compound & space group & theory & rigidity modulus [GPa] \\
\hline
RbCoO$_{2}$ & P4/nmm & ML-r2SCAN+U & 24.2 \\
CaGa$_{2}$Zr$_{4}$ & P4$_{2}$/mnm & ML-r²SCAN & 40.1 \\
NbSn7Bi14As22 & R-3m & ML-r2SCAN+rVV10 & 28.0 \\
MnCrZn$_{2}$ & P4$_{2}$/mnm & ML-r²SCAN & 53 \\
Ba5Sc3HfTa3O18 & P2/m & ML-r²SCAN & 102 \\
La$_{5}$Mn$_{10}$Si$_{3}$Ni$_{2}$ & I-4 & ML-r²SCAN & 36.9 \\
Y$_{2}$Ru$_{4}$Ga$_{3}$Al & Pmma & ML-r²SCAN & 47.5 \\
HfZr$_{5}$Sc$_{5}$SnGe$_{6}$ & I4$_{1}$/amd & ML-r²SCAN & 65 \\